Estimates, from a fitted model

Columns: ML-estimated energy gap [eV]; ML-estimated volume per atom V₀ [Å³ per atom]; ML-estimated bulk modulus B [GPa]; ML-estimated thermal conductivity [W/(m K)]
Na3B2P3O12 = 7.45 11.15 61 2.71
Be₀.₅Zn₀.₅Se = 3.74 19.70 76 8.8
Ca₀.₉Sr₀.₁O = 6.54 14.22 110 8.7
PrErSb₃Rh₃S₁₅ = 1.12 20.9 57 1.65
Cd₀.₉₅Ga₀.₀₅O = 2.71 13.25 140 5.6
LiDy₁.₆Y₀.₄Br₅ = 1.11 27.7 25 0.62
NaC₀.₉₉N₀.₀₁ = 4.05 18.01 25 3.81
SiMo₂SeS₅ = 1.80 20.0 43 7.9
FePbW₃S₈ = 0.98 19.13 65 4.18
BaTa₀.₉₅Nb₀.₀₅NO₂ = 1.87 14.01 170 3.64
Sm₃Ti₂BO₁₀ = 3.60 12.00 160 1.85
Sr₃Cu₆Ge₃As₄Se₁₈ = 1.57 24.1 39 0.67
Mg2BaN2 = 2.32 15.97 80 4.45
Ba₀.₉₂La₀.₀₈ZrO₃ = 5.02 14.88 150 4.59
Sr₆Y₂Ti₄O₁₇ = 3.61 13.22 140 2.44
Cs₂Cd₅I₁₂ = 3.19 41.3 12 0.338